| Formula | Symmetry | Theory | Result |
|---|---|---|---|
| YPo2NiN | P4/mmm | ML-DFT-r2SCAN | plasma frequency 4.3 eV |
| Sr3RuRh2 | P4/mmm | ML-DFT-r2SCAN | plasma frequency 4.2 eV |
| BaRaAuSe | P-6m2 | ML-r2SCAN+rVV10 | plasma frequency 2.2 eV |
| Sr15Ca6Mg10Ag8 | P42mc | ML-DFT-r2SCAN | plasma frequency 2.6 eV |
| Gd3Ni4Zn4 | Immm | ML-r2SCAN, from the Fermi surface | mean plasma frequency 3.6 eV |
| HfZr2C3 | P-3m1 | ML-DFT-r2SCAN | plasma frequency 3.4 eV |
| Y3Zn3Ge | Imm2 | ML-DFT-r2SCAN | plasma frequency 3.0 eV |
| Ti3InN | Cmcm | ML-DFT-r2SCAN | plasma frequency 3.2 eV |